# A fitted model's guesses (not calculations)

ML-HSE06 run on Rb₃Te₂S (P-62m), (20-21)-oriented surface, from the bulk band edges finished: ionization energy = 3.82 eV
ML-r2SCAN+rVV10 run on K₃CeU₂Te₆ (C2/m), (110)-oriented surface, from the bulk band edges finished: ionization energy = 3.39 eV
ML-HSE06 run on CsGd₂CuS₄ (Cmcm), (061)-oriented surface, from the bulk band edges finished: ionization energy = 4.84 eV
ML-r2SCAN+U run on B₂TiO₅ (Cmcm), (021)-oriented surface, from the bulk band edges finished: ionization energy = 7.53 eV
ML-r²SCAN run on YB₃O₆ (yttrium metaborate) (C2/c), (010)-oriented surface, from the bulk band edges finished: ionization energy = 7.69 eV
ML-HSE06 run on LaHfF₇ (P2₁/c), (11-1)-oriented surface, from the bulk band edges finished: ionization energy = 11.22 eV
ML-r2SCAN+U run on FeGa₂F₉ (P-3m1), (01-11)-oriented surface, from the bulk band edges finished: ionization energy = 11.21 eV
ML-r²SCAN run on Cs₄Po₃TeO₈F₄ (R3), (01-15)-oriented surface, from the bulk band edges finished: ionization energy = 5.24 eV
ML-HSE06 run on La₄NiC₂S₅N₄ (P-1), (1-20)-oriented surface, from the bulk band edges finished: ionization energy = 5.70 eV
ML-r²SCAN run on Ba₂NF (R-3m), (10-11)-oriented surface, from the bulk band edges finished: ionization energy = 1.92 eV
ML-HSE06 run on GaVF₃ (Imma), (001)-oriented surface, from the bulk band edges finished: ionization energy = 4.54 eV
ML-HSE06 run on MoO2(OH)2 (Cmce), (010) surface, from the bulk band edges finished: ionization energy = 8.50 eV